ML-r2SCAN, quasi-harmonic to first order gives Sc$_5$HfAu$_6$ in Immm, orthorhombic a mean linear thermal expansion coefficient at 300 K from r2SCAN of 12.7 ppm/K. ML-HSE06 + spin-orbit coupling gives In0.875Ga0.125As/In0.3125Al0.5625Ga0.125P on GaSb(001) (remark: this method failed a lab check) a valence band offset ΔE$_v$ (positive if lower in the second layer) of 0.26 eV.